# Learned estimates of DFT results for materials that may not exist (not calculations)

[ML-r²SCAN+rVV10] amorphous La77Co23 oxide (remark: a learned potential made the glass): mass density = 6.17 g/cm3
[ML-r2SCAN meta-GGA] Ti5P2 (Ibam, no. 72): predicted electronic band gap = 0.00 eV
[ML-r2SCAN meta-GGA] NiPd3Si4 (P21/m, no. 11), neutral v_Si, Si-rich: formation energy E_f = 0.71 eV
[ML-r²SCAN and r²SCAN+rVV10] MoS(P2S7) (C2/m, no. 12): optical permittivity ε_opt = 5.87